Values estimated by a neural network for real and hypothetical materials (not simulated directly)

ML-r2SCAN run on triclinic Ba2Na2O2Se4U in P-1, triclinic, paired Ba-on-Na and Na-on-Ba antisites, charge: 0 finished: energy cost of swapping two nearby atoms = 0.80 eV
ML-r2SCAN run on tetragonal Au2CuPd in P4/mmm, tetragonal, paired Pd-on-Au and Au-on-Pd antisites, charge: 0 finished: energy cost of swapping two nearby atoms = 0.36 eV
ML-r2SCAN run on MgIr4Zn2Ge in P4/mmm, Ge and Ir on each other's sites, charge: 0 finished: energy cost of swapping two nearby atoms = 2.04 eV
ML-r2SCAN run on hexagonal Np3Si5 in P-62m, hexagonal, paired Np-on-Si and Si-on-Np antisites, charge: 0 finished: energy cost of swapping two nearby atoms = 3.42 eV
ML-r²SCAN+U run on CaV3O6 in P42/nmc, V and Ca on each other's sites, charge: 0 finished: energy cost of swapping two nearby atoms = 2.69 eV
ML-r²SCAN+U run on triclinic AgCr4LiNa4O16 in P-1, triclinic, paired Cr-on-Ag and Ag-on-Cr antisites, charge: 0 finished: energy cost of swapping two nearby atoms = 1.63 eV
ML-r2SCAN run on orthorhombic C6Np3Ta4Ti in Fmmm, orthorhombic, paired Ti-on-Ta and Ta-on-Ti antisites, charge: 0 finished: energy cost of swapping two nearby atoms = -0.09 eV
ML-r2SCAN run on SrGe2 in P-3m1, Ge and Sr on each other's sites, charge: 0 finished: energy cost of swapping two nearby atoms = 3.71 eV
ML-r2SCAN run on rhombohedral B2C2HfTi2 in R-3m, rhombohedral, paired B-on-Ti and Ti-on-B antisites, charge: 0 finished: energy cost of swapping two nearby atoms = 9.87 eV
ML-r2SCAN run on NdBCTe in Cmce, Te and Nd on each other's sites, charge: 0 finished: energy cost of swapping two nearby atoms = 6.48 eV
ML-r2SCAN run on SrTa2Os2 in I4/mmm, Ta and Os on each other's sites, charge: 0 finished: energy cost of swapping two nearby atoms = 1.97 eV
ML-r²SCAN+rVV10 run on trigonal cesium nonachlorodibismuthate (Cs3Bi2Cl9) in P-3m1, trigonal, paired Bi-on-Cs and Cs-on-Bi antisites, charge: 0 finished: energy cost of swapping two nearby atoms = 2.86 eV
ML-r2SCAN run on orthorhombic MgPdSr in Pnma, orthorhombic, paired Mg-on-Sr and Sr-on-Mg antisites, charge: 0 finished: energy cost of swapping two nearby atoms = 1.17 eV
ML-r2SCAN run on triclinic Gd6Ge3Mg2O19S2 in P-1, triclinic, paired Gd-on-Ge and Ge-on-Gd antisites, charge: 0 finished: energy cost of swapping two nearby atoms = 2.98 eV
ML-r²SCAN+rVV10 run on InGaSe3 in P-31m, Ga and In on each other's sites, charge: 0 finished: energy cost of swapping two nearby atoms = 0.96 eV
ML-r2SCAN run on cubic AlMo3 in Pm-3n, cubic, paired Mo-on-Al and Al-on-Mo antisites, charge: 0 finished: energy cost of swapping two nearby atoms = 2.53 eV